Estimates for ideal, clean interfaces

Compound	Functional	Remark	Ideal work of separation [J m⁻²]
rhombohedral Bi(01-12)/cubic ZnTe(110) stack	ML-estimated r2SCAN+rVV10	this method failed a lab check: work of separation	0.29
rhombohedral Ni3S2(10-11)/cubic LaRh2(111) stack	ML-estimated r2SCAN+rVV10	-	2.33
D0a Cu3Al(021)/hexagonal YCu5(10-10) stack	ML-estimated r2SCAN+rVV10	-	3.04
tetragonal YSi2(103)/α-Ti3AlC2(0001) stack	ML-estimated r2SCAN+rVV10	-	3.58
I4/mmm SrGa4(101) on Pm-3m Pd3Sn(100)	ML-estimated r2SCAN+rVV10	-	3.25
cubic ZrB12(110)/tetragonal TlAlF4(001) stack	ML-estimated r2SCAN+rVV10	this method failed a lab check: work of separation	0.58
cubic Ca(110)/tetragonal SnO(001) stack	ML-estimated r2SCAN+rVV10	this method failed a lab check: work of separation	0.68
orthorhombic ZnSiN2(010)/orthorhombic Cd2GeAs4(001) stack	ML-estimated r2SCAN+rVV10	-	0.86
rhombohedral ZnPdF6(01-12)/trirutile-type Bi2MgO6(101) stack	ML-estimated r2SCAN+rVV10	-	0.79
cubic TmMg(110)/face-centered cubic Rh(111) stack	ML-estimated r2SCAN+rVV10	-	4.45
P4/mbm Nb3Si2(100) on Fm-3m Rh(100)	ML-estimated r2SCAN+rVV10	-	5.41
hexagonal Hf5Si3(0001)/hexagonal LaBr3(10-10) stack	ML-estimated r2SCAN+rVV10	this method failed a lab check: work of separation	1
I41md NbAs(103) on C2/m CoGe(001)	ML-estimated r2SCAN+rVV10	-	2.74
Pm-3m AuZn(100) on P63/mmc Os(0001)	ML-estimated r2SCAN+rVV10	-	3.66
face-centered cubic Th(100)/orthorhombic IrSi(011) stack	ML-estimated r2SCAN+rVV10	-	3.71
Pnma SrRuO3(010) on Fm-3m Yb(110)	ML-estimated r2SCAN+rVV10	-	4.4
I4/mmm La2BiO2(103) on P63/mmc Na3Sb(10-10)	ML-estimated r2SCAN+rVV10	this method failed a lab check: work of separation	0.64
face-centered cubic Pd(110)/Nowotny–Juza LiZnP(110) stack	ML-estimated r2SCAN+rVV10	this method failed a lab check: work of separation	2.79
rhombohedral Pt3Te4(0001)/M-NdNbO4(22-1) stack	ML-estimated r2SCAN+rVV10	this method failed a lab check: work of separation	0.52
cubic ScPt3(111)/trigonal Ta2C(0001) stack	ML-estimated r2SCAN+rVV10	-	5.23
tetragonal Hf2Si(001)/cubic AgBr(100) stack	ML-estimated r2SCAN+rVV10	this method failed a lab check: work of separation	2.35
hexagonal NiSb(10-10)/orthorhombic ZnSiN2(120) stack	ML-estimated r2SCAN+rVV10	this method failed a lab check: work of separation	1.28
cubic TiW(100) [bcc (100)]/P-Ti3AlC(110) stack	ML-estimated r2SCAN+rVV10	-	4.17
Mg(0001) on top of TiSi-terminated Ti5Si3(0001) (Mn5Si3 structure)	ML-estimated r2SCAN+rVV10	this method has passed no lab check, and failed one on pairs that react	1.81
P63/mmc K3P(0001) on C2/c Nb2O5(100)	ML-estimated r2SCAN+rVV10	-	0.72
B2 HoHg(100)/trigonal SiTe2(01-11) stack	ML-estimated r2SCAN+rVV10	-	2.65
rhombohedral KLaS2(10-14)/tetragonal CuGaS2(101) stack	ML-estimated r2SCAN+rVV10	-	0.62
tetragonal TiAl3(001)/chalcopyrite AgGaTe2(101) stack	ML-estimated r2SCAN+rVV10	this method failed a lab check: work of separation	1.8
bcc Cs(111)/3C-Ag(110) stack	ML-estimated r2SCAN+rVV10	-	0.85
cubic HfC(100)/orthorhombic ZnAs(010) stack	ML-estimated r2SCAN+rVV10	this method failed a lab check: work of separation	1.23
cubic InSb(111)A/rhombohedral RbLaSe2(0001) stack	ML-estimated r2SCAN+rVV10	-	0.26
AgMg(110) on top of TaSi2(10−11) (C40 structure)	ML-estimated r2SCAN+rVV10	this method has passed no lab check, and failed one on pairs that react	2.21